FeO3Y in P4mm, tetragonal
functional: ML-r2SCAN+U shifted to the HSE06 gap
n_o(589 nm): 2.20

ClFRb2 in R-3m, rhombohedral
functional: ML-r2SCAN shifted to the HSE06 gap + spin-orbit coupling
n_o(589 nm): 1.50

Rb3AcV2O8 in P-3m1
functional: ML-r2SCAN shifted to the HSE06 gap
n_o(589 nm): 1.82

O6SrTaY in P-31c, trigonal
functional: ML-r2SCAN shifted to the HSE06 gap
n_o(589 nm): 1.98

GaMnMoO6 in P42nm, tetragonal
functional: ML-r2SCAN+U shifted to the HSE06 gap
n_o(589 nm): 3.13

Ca2O8Pt3 in R-3m, rhombohedral
functional: ML-r2SCAN shifted to the HSE06 gap
n_o(589 nm): 2.36

AmFe2O5Ra in P4/nmm, tetragonal
functional: ML-r2SCAN+U shifted to the HSE06 gap
n_o(589 nm): 2.38

Bi2AgO4 in P4/ncc
functional: ML-r2SCAN shifted to the HSE06 gap
n_o(589 nm): 2.45

Br2Mg in R-3m, rhombohedral
functional: ML-r2SCAN shifted to the HSE06 gap + spin-orbit coupling
n_o(589 nm): 1.89

NpO6Ta in R-3, rhombohedral
functional: ML-r2SCAN shifted to the HSE06 gap
n_o(589 nm): 2.47

Cs2CdPa2O7 in I4/mmm
functional: ML-r2SCAN shifted to the HSE06 gap + spin-orbit coupling
n_o(589 nm): 1.96

Cs3I7Sn2 in I4/mmm, tetragonal
functional: ML-r2SCAN+rVV10 shifted to the HSE06 gap
n_o(589 nm): 2.63

CuO6Ta2 in P321, trigonal
functional: ML-r2SCAN+U shifted to the HSE06 gap
n_o(589 nm): 2.24

Br2Zn in R-3m, rhombohedral
functional: ML-r2SCAN shifted to the HSE06 gap + spin-orbit coupling
n_o(589 nm): 2.08

ordered Mg0.25Hg0.5Zn0.25Te in I-4, tetragonal
functional: ML-r2SCAN+rVV10 shifted to the HSE06 gap
n_o(589 nm): 3.35

LiSr3OsO6 in R-3c
functional: ML-r2SCAN shifted to the HSE06 gap
n_o(589 nm): 2.16